Calculated results with some random noise added

## zinc-blende GaAs, 1NN complex of substitutional In on the Ga site with the As_Ga substitutional defect
approximate HSE06 results
binding energy of the pair in charge state +2: -0.41 eV

## zircon-type ZrSiO4, complex of a P atom occupying a Si site and a vacant O site
approximate HSE06 results
0/-1 level relative to the VBM: 5.52 eV

## ferroelectric orthorhombic HfO2, Al_Hf-Al_Hf pair
approximate HSE06 results
remark: the host may rearrange around Al_Hf–Al_Hf(0)
thermodynamic charge transition level (0/-2) from the valence band: 1.45 eV

## 4H-SiC (P63mc), O at an interstitial site paired with Si occupying one C site at nearest-neighbour distance
approximate HSE06 results
fixed-charge binding energy for Si_C(0) + O_i(-2) → Si_C–O_i(-2): -0.22 eV

## monoclinic ZrO2 (P21/c), Ga_Zr-N_O pair
approximate HSE06 results
ε(+4/+3) referenced to the valence band edge: 0.88 eV

## diamond cubic Si (Fd-3m), P substituting for Si with one Si atom in an interstitial position as its nearest neighbour
approximate HSE06 results
remark: P_Si–Si_i(-1) has rearranged away from the named sites
pair binding energy for a Fermi level at the conduction band's bottom: 1.78 eV

## alpha-quartz SiO2 (P3221), nearest-neighbor pair of a copper interstitial and hafnium on the silicon site
approximate HSE06 results
remark: the host may rearrange around Hf_Si–Cu_i(-1); the host may rearrange around Cu_i(-1)
energy lowering upon pairing, Hf_Si(0) + Cu_i(-1) → Hf_Si–Cu_i(-1): 0.75 eV

## MoS2 (P63/mmc), Ga migration by the interstitial mechanism, bulk 2H, charge +1
approximate r2SCAN results
remark: r2SCAN's barrier changed by -0.12 eV from the smaller supercell to the larger, so it may not be converged in the cell's size
energy barrier for diffusion (excluding formation) (within the (0 0 1) plane): 1.33 eV

## Y3Al5O12 (Ia-3d), C(O) diffusing via V(O) [0], garnet
approximate r2SCAN results
migration barrier (in all three dimensions): 2.46 eV

## quartz-type GeO2, interstitial P atoms in the +5 charge state
approximate r2SCAN results
kinetic barrier to long-range diffusion (along [0 0 1]): 2.22 eV

## bixbyite Sc2O3, interstitial Br atom [+1]
approximate r2SCAN results
kinetic barrier to long-range diffusion (in all three dimensions): 2.2 eV

## α-Al2O3 (R-3c), Cl_O substitution next to the Al vacancy
approximate HSE06 results
remark: Cl_O–v_Al(+3) can rearrange into a lower defect; Cl_O–v_Al can rearrange into a lower defect; v_Al(+2) can rearrange into a lower defect; the host may rearrange around v_Al(+2); v_Al can rearrange into a lower defect
binding energy of the +3 complex: 2.39 eV

## BeO, Si on interstitial sites with charge +4, wurtzite
approximate HSE06 results
remark: In r2SCAN another form that isn't compact lies up to 0.5 eV below the one that the barrier counts from
kinetic barrier to long-range diffusion (within the (0 0 1) plane): 1.96 eV

## HfZrO4 (Pc), Y at a Hf site paired with Y in place of one Hf atom, an ordered alloy
approximate HSE06 results
binding energy (positive if they attract) (Y_Hf(0) + Y_Hf(0) → Y_Hf–Y_Hf(0)): 0.41 eV

## crystalline InGaZnO4, with Ga and Zn ordered in rows, He_int in charge state 0
approximate r2SCAN results
kinetic barrier to long-range diffusion (along [0 1 0]): 0.51 eV

## YOF, He interstitial with charge 0, rhombohedral
approximate HSE06 results
hopping barrier for long-range diffusion (within the (0 0 1) plane): 2.02 eV

## hexagonal GaN, aluminum on the gallium site paired with substitutional tin on the gallium sublattice
approximate HSE06 results
binding energy evaluated at the conduction band's bottom: 0.18 eV

## zinc-blende ZnSe, complex of Al at a site normally held by Zn and the N_Se substitutional defect at nearest-neighbour separation
approximate HSE06 results
binding energy of the 0 complex: 0.79 eV

## bixbyite Y2O3, V_O-V_O complex
approximate HSE06 results
remark: at or just beyond a band edge in HSE06
-1/-3 level, VBM-referenced: 5.65 eV

## HfSiO4 (I41/amd), interstitial ruthenium diffusion, zircon-type, charge +1, unpaired electrons: 1
approximate HSE06 results
remark: If the spin changes on the way, to 3 unpaired electrons, the barrier in r2SCAN could be as low as 1.05 eV; If the spin changes on the way, to 3 unpaired electrons, the barrier in HSE06 could be as low as 1.08 eV
migration enthalpy (along [0 0 1]): 1.89 eV

## YF3, interstitially diffusing B [+3], orthorhombic
approximate r2SCAN results
migration barrier (along [0 1 0]): 1.2 eV

## beta-Si3N4, Mg on Si's site next to a vacancy of N
approximate HSE06 results
neutral complex dissociation energy: 4.93 eV

## β-Ga2O3, nearest-neighbour configuration of one C atom in place of a host O atom and one C atom in place of a host O atom
approximate HSE06 results
pair binding energy (C_O(-1) + C_O(0) → C_O–C_O(-1)): 3.22 eV

## hexagonal La2O3 (P-3m1), Ge on La's site next to Hf on La's site
approximate HSE06 results
remark: the host may rearrange around Ge_La–Hf_La(0); a level of Hf_La(0) may be missing
binding energy of the neutral pair: 2.24 eV